We used a machine-learned model to estimate what the named method would give for every value below; these are not calculations or measurements. Some random noise has been added.

Note on a tin–niobium defect pair (Sn_La–Nb_i) in hexagonal lanthanum oxide: binding energy (positive if they attract) (between neutral defects) with ML-predicted DFT-HSE06 is 2.1 eV.
With ML-predicted DFT-HSE06, the E_b (positive means attraction) for neutral defects for a Mnᵢ-Co_Ge pair in α-quartz GeO₂ is about 6.3 eV.
Checked the ML-predicted DFT-HSE06 binding energy (positive if they attract) (between neutral defects) for Bi_Ga–Ca_Ga in gallium arsenide and got about 1.6 eV.
The entry for a Be–S defect pair ($\mathrm{Be_{Ga}}$–$\mathrm{S_{P}}$) in zinc-blende gallium(III) phosphide (F$\bar{4}$3m) records the ML-predicted DFT-HSE06 binding energy (positive if they attract) (between neutral defects) as 2.3 eV.
For a defect pair in single-layer WS2 with one vanadium atom adsorbed on the sheet next to an extra Pd atom on the monolayer, the ML-predicted DFT-HSE06 pair dissociation energy (energy needed to split the neutral pair into isolated neutral defects) is about 2.1 eV.
Checked the ML-predicted DFT-HSE06 pairing energy (positive = bound) for neutral pair from neutral constituents for the vacancy–hydrogen complex (VSi–HO) in Si2N2O (Cmc2_1, no. 36) and got 3.1 eV.
The ML-predicted DFT-HSE06 functional places the E_bind for neutral defects (positive = bound) for interstitial Pd next to interstitial Pd in alpha-quartz GeO2 (P3121) at 2.2 eV.
Question: For the Cl–Cl complex (Cl_Te–Cl_Te) in CdTe (cadmium telluride), what is the association energy (positive = bound) for neutral pair from neutral constituents in ML-predicted DFT-HSE06? Answer: 0.2 eV.
The pair binding strength (energy by which the neutral pair lies below its separate neutral constituents) for single-layer MoS2 with an added Sc atom on top of the layer sitting right next to one Nb atom adsorbed on the sheet, according to ML-predicted DFT-HSE06, is 2.8 eV.
Going by ML-predicted DFT-HSE06, the binding energy E$_{b}$ (isolated defects minus complex) for neutral defects for Ag on Cu's site next to interstitial Cr in Cu2O (Pn-3m) should be 0.77 eV.
For reference, the ML-predicted DFT-HSE06 Eb (neutral defects, positive means attraction) for Mn_i-C_O in m-hafnium oxide is 5.6 eV.
For the (Pt(C) + Cr(C)) complex in cubic diamond (carbon), the ML-predicted DFT-HSE06 binding energy (positive if they attract) (between neutral defects) is 2.31 eV.
